At the ML-r2SCAN meta-GGA level, CdS (000-1) with a HfGe overlayer shows an interface energy of -0.51 J/m².
According to ML-r2SCAN meta-GGA, O-terminated diamond (001) with a MgRh overlayer has an interface energy of -3.82 J/m².
According to ML-r2SCAN meta-GGA, AlGaN₂ (10-10) with a HfSi overlayer has an interface energy of 1.02 J/m².
At the ML-r2SCAN meta-GGA level, GaSb (001) with a Fe₃Sn overlayer shows an interface energy of 1.79 J/m².
According to ML-r2SCAN meta-GGA, ZnS (001) with a Mo₅Si₃ overlayer has an interface energy of 1.63 J/m².
According to ML-r2SCAN meta-GGA, Ge (111) with a MgCu₂ overlayer has an interface energy of 0.52 J/m².
According to ML-r2SCAN meta-GGA, GaN (10-10) with a Ni₅Ga₃ overlayer has an interface energy of 1.61 J/m².
At the ML-r2SCAN meta-GGA level, PtGe2 on β-Ga2O3(100) shows an interface energy of 1.48 J/m².
At the ML-r2SCAN meta-GGA level, InGaAs₂ (110) with an YIr₂ overlayer shows an interface energy of 0.39 J/m².
According to ML-r2SCAN meta-GGA, Be on CdS(0001) has an interface energy of 0.85 J/m².
At the ML-r2SCAN meta-GGA level, InGaP₂ (110) with a LaPt₂ overlayer shows an interface energy of 0.13 J/m².
At the ML-r2SCAN meta-GGA level, K on Ge(111) shows an interface energy of -0.02 J/m².